Within ML-r2SCAN, PdSn4 on an InAlAs2(001) substrate is found to have an interfacial energy of 0.59 J/m^2.
V2C on InGaAs2(110) was studied in ML-r2SCAN, where its interfacial energy equals 1.46 J/m^2.
YPd3 on an AlGaSb2(110) substrate was studied in ML-r2SCAN, where its interfacial energy equals 0.03 J/m^2.
Within ML-r2SCAN, Re2P on an AlGaN2(0001) substrate is found to have an interfacial energy of 2.07 J/m^2.
Zn on a SiGe(110) substrate was studied in ML-r2SCAN, where its interfacial energy equals 0.82 J/m^2.
FeCo2Si on AlN(0001) was studied in ML-r2SCAN, where its interfacial energy equals 3.43 J/m^2.
Hf3Si2 on a Ge(100) substrate was studied in ML-r2SCAN, where its interfacial energy equals 0.77 J/m^2.
Zr5Si3 on InAs(110) was studied in ML-r2SCAN, where its interfacial energy equals 0.14 J/m^2.
Hf2Pd on a GaSb(100) substrate was studied in ML-r2SCAN, where its interfacial energy equals 0.42 J/m^2.
Within ML-r2SCAN, Na on an InGaP2(110) substrate is found to have an interfacial energy of -0.56 J/m^2.
Within ML-r2SCAN, Mo3Ge on an InP(100) substrate is found to have an interfacial energy of 0.88 J/m^2.
Within ML-r2SCAN, TaSn2 on a GaP(100) substrate is found to have an interfacial energy of 0.94 J/m^2.